Surrogate-model predictions

1. monoclinic ZrO2 (P21/c), B on the Zr site next to a Li atom occupying a Zr site: ML-estimated HSE06 binding energy in the neutral charge state 1.44 eV